Neural-network predictions for materials that may not exist (not calculations):

At the ML-r2SCAN meta-GGA level, Y2Sc4MoN8 in No. 12 shows an estimated least direct gap of 0.68 eV.